ML-DFT (r2SCAN) predicts that NaLi3GeO4 (I41/a) has a total (electronic + ionic) dielectric constant of 7.6. ML-PBEsol+U predicts that RbNdP4O12 (C2/c) has a total (electronic + ionic) dielectric constant of 6.9.